Estimated by a model fitted to DFT

Crystal; Functional; Remark; Work of separation [J/m²]
Pm-3m TiRe(100) grown on Pnma LaAsTe(101); ML-predicted r2SCAN+rVV10; this method failed a lab check: work of separation; 2.04
C2/m NiPS3(001) grown on R-3 CaPdF6(01-12); ML-predicted r2SCAN+rVV10; -; 0.33
P63/mmc Co(10-10) grown on Pm-3m LuMg(111); ML-predicted r2SCAN+rVV10; -; 3.36
Fm-3m LaH2(111) grown on Pm-3m HoTl(111); ML-predicted r2SCAN+rVV10; -; 1.5
Fm-3m Ir(111) grown on Fm-3m Au(111); ML-predicted r2SCAN+rVV10; -; 3.26
P6/mmm FeSn(10-10) grown on P42/mnm TiO2(100); ML-predicted r2SCAN+rVV10; this method failed a lab check: work of separation; 0.9
K(110)/CaWO4(001) (scheelite structure); ML-predicted r2SCAN+rVV10; this method failed a lab check: a work of adhesion's change between two substrates; 0.56
Im-3m Cr(110) on Fm-3m ScSe(100); ML-predicted r2SCAN+rVV10; -; 1.92